Approximate values: calculated results with some random noise added.

For vacancy-mediated gallium diffusion on the scandium sublattice in bixbyite Sc₂O₃ (triply negative), approximate HSE gives the highest TS energy among impurity hops as about 1.8 eV.
The approximate r²SCAN functional places the highest TS energy among impurity hops for Ga migration by the vacancy mechanism in GeO2 (P42/mnm, rutile, on Ge's site, paired with a vacancy of Ge, charge -5) (remark: The guest and the vacancy have formal charges of one sign, so they may repel, and be kept together only by the definition) at 1.62 eV.
Method: approximate r²SCAN; property: highest TS energy among impurity hops; structure: vacancy-mediated copper diffusion on the beryllium sublattice in wurtzite BeO (doubly negative, unpaired electrons: 1); value: about 0.31 eV.
The approximate HSE result for the highest TS energy among impurity hops of vacancy-mediated fluorine diffusion on the oxygen sublattice in bixbyite Sc₂O₃ (singly positive) (remark: At the highest saddle the closed shell isn't the lowest electronic state) is about 2.5 eV.
Modelling F migration by the vacancy mechanism in Si2N2O (Cmc21, orthorhombic, on N's site, paired with a vacancy of N, charge +3) (remark: r2SCAN's barrier changed by -0.31 eV from the smaller supercell to the larger, so it may not be converged in the cell's size; The guest and the vacancy have formal charges of one sign, so they may repel, and be kept together only by the definition; At the highest saddle the closed shell isn't the lowest electronic state) with approximate r²SCAN, one finds that the highest TS energy among impurity hops is about 4.06 eV.
